A fitted model's guesses for real and hypothetical materials (not first-principles results):

When NaAlSbH (R-3m) is calculated with ML-r2SCAN meta-GGA, the hole mass is 0.58 m_e.

When NaFO₄·H₂O (Pbca, No. 61) is calculated with ML-r²SCAN+rVV10, the hole mass is 24.1 m_e.

We ran ML-r²SCAN+rVV10, averaged at 300 K on TlScF₆ (R3̄, No. 148) and found that its direction-averaged hole mass is 5.9 m_e.

When CsRbNaBN2 (Pmmm) is calculated with ML-r²SCAN+rVV10, the hole mass is 2.34 m_e.

We ran ML-r2SCAN meta-GGA on K₄Y₃BiO₈ (R3̄m, No. 166) and found that its hole mass is 1.58 m_e.

We ran ML-r2SCAN meta-GGA on Nb3Ge2Rh3O16 (P21/c) and found that its hole mass is 4.5 m_e.

We ran ML-r²SCAN+U on NbMnAlO₅ (Cmm2, No. 35) and found that its hole mass is 7.9 m_e.

When ordered Zn₀.₇₅Mg₀.₂₅S (P4̄3m, No. 215) is calculated with an ML model of a calculation of effective masses (r²SCAN on HSE06's structure, without spin-orbit coupling), the direction-averaged hole mass is 0.98 m_e.

We ran ML-r²SCAN+U+rVV10 on Cs₂MnGeCl₆ (Fm3̄m, No. 225) and found that its hole mass is 0.92 m_e.

When C₉H₁₁NO₃S (P2₁/m, No. 11) is calculated with ML-r²SCAN+U, the hole mass is 7.7 m_e.

When C₁₃H₁₆I₂N₄O (P1̄, No. 2) is calculated with ML-r²SCAN+rVV10, the hole mass is 5.6 m_e.

We ran ML-r²SCAN+rVV10 on Sr2MgBr6 (P42/mnm) and found that its hole mass is 2.12 m_e.

When ordered ZnTe₀.₇₅Se₀.₂₅ (R3m, No. 160) is calculated with ML-r2SCAN meta-GGA, the hole mass is 0.51 m_e.

When Ba4Mn3O10 (I4/mmm) is calculated with ML-r²SCAN+U, the hole mass is 3.12 m_e.

When Mo11H12S2O9 (P-1) is calculated with ML-r²SCAN+rVV10, the hole mass is 9.8 m_e.

We ran ML-r2SCAN meta-GGA on Ti₂(AsO₄)₂(SeO₄) (P1, No. 1) and found that its hole mass is 7.0 m_e.

When KIrF₆ (C2/m, No. 12) is calculated with ML-r2SCAN meta-GGA, the hole mass is 21.2 m_e.

We ran ML-r²SCAN+rVV10 on Al₂Ga₁₁As₃S₁₅ (R3m, No. 160) and found that its hole mass is 1.53 m_e.

We ran ML-r2SCAN meta-GGA on Ca4SbS2F (I4/mmm) and found that its hole mass is 0.44 m_e.

When SrLuAgS₃ (C2/m, No. 12) (carriers: holes) is calculated with ML-HSE06 with spin-orbit coupling where it matters, averaged at 300 K, over all directions, the avg. m_h* at the HSE06 level is 0.56 m_e.

We ran ML-r²SCAN+rVV10 on Zr₂H₂₀CdN₆O₁₂S₂ (P1̄, No. 2) and found that its hole mass is 12.3 m_e.

When Rb₅Y₂Hf₄O₁₃F (P2₁/m, No. 11) is calculated with ML-r2SCAN meta-GGA, the hole mass is 3.3 m_e.

We ran ML-r²SCAN+rVV10 on Sr₅PbBr₁₂ (C2/m, No. 12) and found that its hole mass is 3.6 m_e.

We ran ML-r²SCAN+rVV10 on K₆NaLiTh₄Te₁₂ (I4₁/acd, No. 142) and found that its hole mass is 1.15 m_e.

We ran ML-r2SCAN meta-GGA on Mg₄P₆N₁₂S (P1̄, No. 2) and found that its hole mass is 4.5 m_e.

When MgAg4HgGe2Te8 (P-1) (carriers: holes) is calculated with ML-HSE06 with spin-orbit coupling where it matters, averaged at 300 K, over all directions, the avg. m_h* at the HSE06 level is 0.50 m_e.

When Mn₂(PO₄)H (C2/c, No. 15) is calculated with ML-r²SCAN+U, the hole mass is 7.4 m_e.

When MgBr₂·2H₂O (C2/m, No. 12) is calculated with ML-r²SCAN+rVV10, the hole mass is 1.67 m_e.

When LiAgSiF₆ (P3̄1c, No. 163) is calculated with ML-r²SCAN+rVV10, averaged at 300 K, the direction-averaged hole mass is 8.1 m_e.

When RbK₃Os₂O₆ (P3̄, No. 147) is calculated with ML-r2SCAN meta-GGA, the hole mass is 34 m_e.

When Na₃Ca₂PaSe₆ (C2/m, No. 12) is calculated with ML-r²SCAN+rVV10, the hole mass is 2.09 m_e.

When Ac₂Y₃At₁₀H₂F₃ (C2/c, No. 15) is calculated with ML-r²SCAN+rVV10, the hole mass is 1.26 m_e.